Estimated by a model fitted to DFT

## cubic BAs (space group F-43m), vacancy of As next to interstitial vanadium (V, which isn't a vacancy)
ML-estimated HSE06 results
complex binding energy (E_F at midgap, energy released on pairing): 2.64 eV